Estimates only: a machine-learned model predicted what each named method would give, and no value below is a calculation or measurement. Some random noise has been added.

Surrogate r2SCAN impurity-modified work of separation for Nb(110) deposited over H at an areal density of 7.8 nm^-2 on N-ended Ta2N(-12-11) (ε-Fe2N structure) (remark: not checked against measurements): 3.0 J/m².
Entry for the Mg(0001)-on-Hf-ended SrHfO3(101) (orthorhombic perovskite structure) interface carrying S at a dose of 9.8e14 cm^-2 (remark: not checked against measurements): surrogate r2SCAN relaxed work of adhesion = about 1.4 J/m².
For Co(0001) on quartz-type SiO2(0001) with 1.1e15 atoms/cm² of B between them (remark: this method failed a lab check: a work of adhesion's change between two substrates), we find the surrogate r2SCAN+rVV10 interfacial work of separation (both surfaces relaxed, impurity retained by the one that binds it more strongly) to be about 0.38 J/m2.
Within the surrogate r2SCAN approximation, the work of separation after relaxation for rutile-type MgF2(110) coated with In(101), with 2/3 ML of B at the boundary (remark: not checked against measurements) takes the value 0.19 J/m2.
For a film of Ba(110) on TaN-ended Ta2N(10-11) (ε-Fe2N structure) with B at 1.25 monolayer coverage at the interface (remark: this method has passed no lab check, and failed one on pairs that react), the surrogate r2SCAN+rVV10 relaxed work of separation (impurity left on the energetically preferred surface) is about 1.9 J/m².
If surrogate r2SCAN+rVV10 is used for the interface between TiN(001) and HfSi(111) (FeB structure) containing 1.2e15 atoms/cm² of B (remark: this method has passed no lab check, and failed one on pairs that react), the resulting relaxed work of separation (cost per unit area of detaching the film, with the impurity on the more favourable face) is 1.5 J/m2.
Method: surrogate r2SCAN+rVV10; property: work of separation (relaxed separated slabs minus the joined interface, per unit area, with the impurity on its preferred side); structure: PtSi(011) (MnP structure) coated with Tl(0001), with 1.45 ML of N at the boundary (remark: this method has passed no lab check, and failed one on pairs that react); value: about 0.55 J/m².
For a system consisting of an overlayer of Cu(001) on RuB2(110) (ruthenium diboride structure) with 1.0e15 atoms/cm² of Mg at the buried interface (remark: this method has passed no lab check, and failed one on pairs that react), the surrogate r2SCAN+rVV10 interfacial work of separation (both surfaces relaxed, impurity retained by the one that binds it more strongly) is about 2.8 J/m².
Entry for an interface holding C at a coverage of 3/4 ML between NiAl(110) and WB(110) (α-MoB structure) (remark: not checked against measurements): surrogate r2SCAN work of separation (relaxed, with the impurity staying on whichever surface gives the lower energy) = 1.9 J/m².
With exchange and correlation described by surrogate r2SCAN+rVV10, the work of adhesion (energy per area to part the interface into relaxed surfaces, leaving the impurity where the energy is lower) for the Cu(111)/HfO2(111) (baddeleyite structure) boundary decorated with 10.3 atoms of B per square nanometre (remark: this method failed a lab check: a work of adhesion's change between two substrates) is about 0.8 J/m².
With surrogate r2SCAN+rVV10, the film-substrate work of separation (including relaxation, with the impurity remaining on the surface where it is more stable) for the interface between Cu3Au(111) and Co-ended FeSi-type CoSi(111) containing Cl at a dose of 6.0e14 cm^-2 (remark: this method has passed no lab check, and failed one on pairs that react) is 0.7 J/m2.
Result for an overlayer of Pd(111) on Hf-ended SrHfO3(101) (orthorhombic perovskite structure) with a sheet density of 1.1e15 Cl atoms per cm² at the buried interface (remark: this method failed a lab check: a work of adhesion's change between two substrates), surrogate r2SCAN+rVV10 level, relaxed work of separation (impurity left on the energetically preferred surface): about 0.82 J/m2.
Surrogate r2SCAN+rVV10 predicts the work of adhesion (energy per area to part the interface into relaxed surfaces, leaving the impurity where the energy is lower) for the Tl(0001)/sinoite-type Si2N2O(110) boundary decorated with F impurities at 2.0e14 cm⁻² (remark: this method failed its lab check) to be about 1.2 J/m².
Surrogate r2SCAN predicts the work of separation after relaxation for a film of Ni(111) on Y2SiO5(-111) (X2 oxyorthosilicate structure) with a sheet density of 9.2e14 O atoms per cm² at the interface (remark: not checked against measurements) to be about 1.0 J/m².
For the relaxed work of separation for the Ni(001)-on-HfO2(101) (tetragonal zirconia structure) interface carrying 7.8e14 C atoms per square centimetre (remark: this method failed a lab check: a work of adhesion's change between two substrates), the surrogate r2SCAN+rVV10 value is 1.10 J/m².
For Fe(110) on ZrO2(001) (baddeleyite structure) with a sheet density of 1.1e15 Si atoms per cm² where the two meet (remark: this method failed a lab check: a work of adhesion's change between two substrates), the relaxed work of separation (cost per unit area of detaching the film, with the impurity on the more favourable face) expected from surrogate r2SCAN+rVV10 is about 1.5 J/m2.
The short answer is that the surrogate r2SCAN work of adhesion (energy per area to part the interface into relaxed surfaces, leaving the impurity where the energy is lower) for the interface between RuAl(110) and WB(112) (α-MoB structure) containing Cl at 3/4 monolayer coverage (remark: not checked against measurements) is about 0.8 J/m².
Evaluating the relaxed work of adhesion for Mo(110)/Hf-ended orthorhombic perovskite-type SrHfO3(101) with 3.0 atoms/nm² of C between film and substrate (remark: not checked against measurements) with surrogate r2SCAN gives 1.0 J/m2.
